# Values estimated by a neural network for materials that may not exist

Compound  Space group  Method  Predicted band gap [eV]
Hf5Ti2Fe4As5  R3m, rhombohedral  ML-r2SCAN  0.0
Ba5Rh2AlO11  Pnma, orthorhombic  ML-r2SCAN  0.1
Sc2Ag6Al  R-3m, rhombohedral  ML-r2SCAN  0.0
ZnZr6N3  P21/m  ML-r2SCAN  0.0
YZr4Zn5  P4/mmm  ML-r2SCAN  0.0
LaZn2Pt  P4/mmm, tetragonal  ML-r2SCAN  0.0
YZrAsS5  P21, monoclinic  ML-r2SCAN+rVV10  1.3
Cu4Au5Ga  P4/mmm, tetragonal  ML-r2SCAN  0.0